Values estimated by a neural network for possibly hypothetical materials (not simulated directly)

β-SrAl2O4 in P63, (21-31) face
functional: ML-r2SCAN+rVV10
surface energy: 1.69 J m⁻²

Dy4PbSb3 in Pm-3m, (211) surface
functional: ML-DFT-r2SCAN
surface energy: 0.91 J m⁻²